Estimates for ideal, clean interfaces

With ML-estimated r2SCAN+rVV10, we obtain for P63/mmc V2AlC(0001) on Pnma YCrO3(100) (remark: this method failed a lab check: work of separation) a W_sep of 3.24 J/m^2.